| Compound | Space group | Functional | Lowest plasma frequency ωp [eV] |
|---|---|---|---|
| ZrCu2Cl9 | P6/mmm, #191 | ML-r²SCAN | 0.22 |
| ScHfW3C5 | P3m1 | ML-r²SCAN | 2.44 |
| Li5V12Si6Bi3C6 | P-1, #2 | ML-r²SCAN | 1.07 |
| Hf3ZrCl4 | P6_3/mmc, #194 | ML-r²SCAN | 0.87 |
| Ba3AgC4 | C2/m, #12 | ML-r²SCAN | 1.89 |
| ThSb2 | P4/nmm, #129 | ML-r²SCAN | 2.23 |
| Co15Ni7Ir6 | P4/mmm, #123 | ML-r²SCAN | 4.14 |
| NiPdRh3Au | P4/mbm, #127 | ML-r²SCAN | 4.76 |
| NbV2Ga2 | P4/mbm | ML-r²SCAN | 2.31 |
| Fe12Ni12SnGe3 | Immm, #71 | ML-r²SCAN | 4.00 |
| Gd6CoBr2 | P-62m, #189 | ML-r2SCAN+rVV10 | 1.20 |
| La7MgSn2Bi5 | C2/m | ML-r2SCAN+rVV10 | 1.25 |
| CaGeCu2Ga2 | P-3m1, #164 | ML-r²SCAN | 3.59 |
| Tb2Hf18Al3Ga4Tc3 | P-1, #2 | ML-r²SCAN | 1.59 |
| ScZr2Mn9 | C2 | ML-r²SCAN | 0.81 |
| La2Ir2Mg | Cmmm, #65 | ML-r²SCAN | 2.69 |
| CaZr2Pt3 | P4/mmm, #123 | ML-r²SCAN | 3.45 |
| SrY2In2 | I4/mmm, #139 | ML-r²SCAN | 1.55 |
| Cu3Sc2Sn3 | P6_3/mcm, #193 | ML-r²SCAN | 2.72 |
| Zr3CrGeRu3 | Pmmm, #47 | ML-r²SCAN | 1.66 |
| Ta2CuAu | P-1, #2 | ML-r²SCAN | 4.10 |
| Ca6RuIr2O12 | C2/m, #12 | ML-r²SCAN | 0.21 |
| Tm3Zn2Ga3 | C2221 | ML-r²SCAN | 2.02 |
| Ca8Sc6Zn27Hg3 | R-3m | ML-r²SCAN | 2.61 |
| Y4InGe2IrPd2 | P-3m1 | ML-r²SCAN | 2.36 |
| Zn8Ag3Pb3 | R-3m, #166 | ML-r²SCAN | 4.84 |
| PmZn2Al2 | I4/mmm, #139 | ML-r²SCAN | 4.30 |
| V3NiPt2Fe2Al | Amm2, #38 | ML-r²SCAN | 1.79 |
| Hf4CuAu | P4/mmm, #123 | ML-r²SCAN | 2.56 |
| Zn2Co3Sb5Ir2Pd3 | Cmcm | ML-r²SCAN | 2.17 |
| Fe4CoPtSn2 | P-4m2 | ML-r²SCAN | 5.25 |
| NiPt2Zn4 | R-3m | ML-r²SCAN | 5.03 |